Estimates, from a fitted model

For each compound: ML-estimated band-gap energy [eV]; ML-estimated mean atomic volume [Å³ per atom]; ML-estimated shear modulus [GPa]
La6CdSn2Se14 1.7 27.0 23.7
K2SnSeO6 3.5 13.82 47.0
IrCuS 0.73 15.50 47.9
CaCeTi2O7 2.8 12.12 77
Nb2PdS6 0.8 18.96 25.4
CdBBrO2 4.2 15.28 24.1
AlAs3N3Cl9 3.7 26.0 5.7
BeZn0.6Cd3.4S5 2.9 21.7 24.2
Tl1.3Na0.7Cu2GeS4 2.0 21.4 19.4
Nb2WBr2O11 3.0 14.86 30.4
CdIn4P4Se 1.3 26.0 29.0
Ba2DyF7 9.7 16.28 30.2
AlLa3S7Yb 1.7 23.3 31.7
K1.7Ag0.3ZnSnSe4 [I-4, #82] 1.9 28.5 11.8
LaNiIrO6 0.52 12.68 44.1
Cu1.75Ag0.25ZnSnS4 1.5 20.3 28.2
Ba0.8Sr0.2Cr2O4 2.5 12.73 62
CaLa0.1Nd0.9AlO4 5.7 11.98 91
AgScTe2 0.79 26.8 20.5
K2NiGe5O12 3.8 14.13 31.7
LiLuO2 6.2 12.25 62
NaSb5S8 1.6 24.6 14.7
Ba3Te2S4Bi2 0.9 32.1 21.0
CuRh6S13Zn3 1.0 17.26 40.2
BiI0.68Br0.32 0.15 37.2 7.6
Ni(BiO3)2 1.1 12.43 60
Rb2Pd0.8Ho0.2Se2 1.5 31.9 11.2
AsCoRbSe3 1.2 27.8 9.9
WSe0.6O1.4 1.4 13.88 70
PbEu0.03Bi0.97O2I 2.4 22.6 20.1
Co2PHO5 4.0 10.99 35.8
Fe0.8As0.2PS2Se [C2/m, #12] 1.5 21.2 17.6